Approximate values from a learned model (not calculations)

formula & method & remark & work of separation [J/m²] \\
\hline
P-3m1 TiSe2(0001) on P63/mmc InSe(0001) & ML-r²SCAN+rVV10 & this method failed a lab check & 0.26 \\
Th3N4(0001) [R-3m] on top of KHgF3(110) [Pm-3m] & ML-r²SCAN+rVV10 & this method failed a lab check & 1.94 \\
Cr(110) [Im-3m] on top of Bi4Se3(0001) [R-3m] & ML-r²SCAN+rVV10 & this method failed a lab check & 2.15 \\
SiC(110) [F-43m] on top of Lu2O3(110) [Ia-3] & ML-r²SCAN+rVV10 & this method failed a lab check & 1.94 \\
LaMg2(111) [Fd-3m] on top of Ni3S2(10-11) [R32] & ML-r²SCAN+rVV10 & this method failed a lab check & 2.55 \\
I4/mcm CuAl2(101) on F-43m InP(110) & ML-r²SCAN+rVV10 & this method failed a lab check & 1.27 \\
BeO(11-20) [P63mc] on top of RbNdO2(10-14) [R-3m] & ML-r²SCAN+rVV10 & this method failed a lab check & 0.97 \\
F-43m BAs(110) on Pnma CsPbBr3(010) & ML-r²SCAN+rVV10 & this method failed a lab check & 0.54 \\
Ni3Se2(11-20) [R32] on top of Sr4As2O(001) [I4/mmm] & ML-r²SCAN+rVV10 & this method failed a lab check & 1.37 \\
Ca3PN(100) [Pm-3m] on top of Cu2CdGeS4(010) [Pmn21] & ML-r²SCAN+rVV10 & this method failed a lab check & 1.26 \\
Na(110) [Im-3m] on top of PrMg2(110) [Fd-3m] & ML-r²SCAN+rVV10 & this method failed a lab check & 0.96 \\
P4/nmm ZrSiSe(001) on Pmc21 AlGaN2(100) [wurtzite (11-20)], fit 2 & ML-r²SCAN+rVV10 & this method failed a lab check & 0.47 \\